Learned estimates of DFT results for possibly hypothetical materials (not simulated directly).

With ML-r2SCAN+rVV10, we obtain for amorphous Te76Se17As7 (remark: a learned potential made the glass) an E_form of 0.11 eV atom⁻¹.
Calculations on amorphous ZrO2-doped SnO2 (15 mol% ZrO2) with ML-r2SCAN+rVV10 (remark: a learned potential made the glass) yield an E_form of -2.02 eV atom⁻¹.
With ML-r2SCAN+rVV10, we obtain for amorphous ZrO2-SiO2 (32 mol% SiO2, balance ZrO2) (remark: a learned potential made the glass) an E_form of -3.41 eV atom⁻¹.
With ML-r2SCAN+rVV10, we obtain for amorphous Se40Ge33Te27 (remark: a learned potential made the glass) an E_form of -0.09 eV atom⁻¹.
With ML-r2SCAN+rVV10, we obtain for amorphous Si0.74B0.26O0.9N0.65 (remark: a learned potential made the glass) an E_form of -1.98 eV atom⁻¹.
Calculations on amorphous Bi62Zr28Nb10 oxide with ML-r2SCAN+rVV10 (remark: a learned potential made the glass) yield an E_form of -2.22 eV atom⁻¹.
Calculations on amorphous B39Zn34Nb27 oxynitride with 77% N with ML-r2SCAN+rVV10 (remark: a learned potential made the glass) yield an E_form of -1.19 eV atom⁻¹.
Calculations on amorphous WO3-SiO2-GeO2 (molar ratio 49:41:10) with ML-r2SCAN+rVV10 (remark: a learned potential made the glass) yield an E_form of -2.41 eV atom⁻¹.